Estimated by a model fitted to DFT

Cc Cu2GeSe3(010) on I-42d AgInTe2(001)
functional: ML-predicted r2SCAN+rVV10
work of separation (WoS): 0.55 J/m²

CuAu3(100) [Pm-3m] covered by Cu3Sn(001) [Pmmn]
functional: ML-predicted r2SCAN+rVV10
work of separation (WoS): 2.55 J/m²

Sr3V2O8(01-12) [R-3m] covered by Hf5Te4(110) [I4/m]
functional: ML-predicted r2SCAN+rVV10
remark: this method failed a lab check: work of separation
work of separation (WoS): 1.07 J/m²

V2AlC(0001) [P63/mmc] covered by Pd3Sn(111) [Pm-3m]
functional: ML-predicted r2SCAN+rVV10
work of separation (WoS): 4.65 J/m²

Ta5B6(010) [Cmmm] covered by Sc2C(01-11) [P-3m1]
functional: ML-predicted r2SCAN+rVV10
work of separation (WoS): 3.97 J/m²

F-43m DyNiSb(110) on Pnma GeS(100)
functional: ML-predicted r2SCAN+rVV10
work of separation (WoS): 1.07 J/m²

Fe3Al2Si4(001) [Cmcm] covered by Ti2GaN(0001) [P63/mmc]
functional: ML-predicted r2SCAN+rVV10
work of separation (WoS): 4.22 J/m²

CaMg2Bi2(10-11) [P-3m1] covered by Ti2O(01-11) [P-3m1]
functional: ML-predicted r2SCAN+rVV10
remark: this method failed a lab check: work of separation
work of separation (WoS): 1.2 J/m²

Gd3BiO3(20-1) [C2/m] covered by Pt2Si(101) [I4/mmm]
functional: ML-predicted r2SCAN+rVV10
remark: this method failed a lab check: work of separation
work of separation (WoS): 2.44 J/m²

Pm-3m CuAu3(100) on Fd-3m TiW(100) [bcc (100)]
functional: ML-predicted r2SCAN+rVV10
work of separation (WoS): 4.01 J/m²

Zr(0001) on La2SiO5(−101) (X1 oxyorthosilicate structure)
functional: ML-predicted r2SCAN+rVV10
remark: this method failed a lab check: a work of adhesion's change between two substrates
interfacial cleavage energy: 1.65 J/m²

Al2O3(100) [C2/m] covered by TiIr3(110) [Pm-3m]
functional: ML-predicted r2SCAN+rVV10
remark: this method failed a lab check: work of separation
work of separation (WoS): 1.25 J/m²

Er(10-10) [P63/mmc] covered by CoGe(001) [C2/m]
functional: ML-predicted r2SCAN+rVV10
work of separation (WoS): 4.06 J/m²

BaTe2(100) [I4/mcm] covered by Ti2InN(10-10) [P63/mmc]
functional: ML-predicted r2SCAN+rVV10
remark: this method failed a lab check: work of separation
work of separation (WoS): 0.92 J/m²

SnTe(110) [Fm-3m] covered by MgAg(100) [Pm-3m]
functional: ML-predicted r2SCAN+rVV10
remark: this method failed a lab check: work of separation
work of separation (WoS): 1.01 J/m²

CaNb2O6(010) [Pbcn] covered by Ba2OTe(001) [P4/nmm]
functional: ML-predicted r2SCAN+rVV10
work of separation (WoS): 0.8 J/m²